These calculated values have been blurred a little, so none is exact

At the approximate HSE06 level, a complex of C occupying one O site and substitutional C on the O site at nearest-neighbour separation in β-Ga2O3 shows a binding energy (positive if they attract) (Fermi level at the conduction band's bottom) of 3.02 eV. At the approximate HSE06 level, Ge on Ga's site next to Mg on Ga's site in wurtzite GaN (space group P63mc) shows a binding energy (positive if they attract) (Fermi level at the conduction band's bottom) of 0.56 eV. According to approximate HSE06, the Ge_Al-O_i complex in α-Al2O3 has a complex binding energy, Ge_Al(+1) + O_i(+1) → Ge_Al–O_i(+2) of -0.32 eV. According to approximate HSE06, the F_O-Sr_Zr complex in monoclinic ZrO2 (space group P21/c) (remark: the host may rearrange around F_O–Sr_Zr(+2); the host may rearrange around F_O–Sr_Zr(+1)) has a thermodynamic charge transition level (+2/+1) from the valence band of 1.09 eV.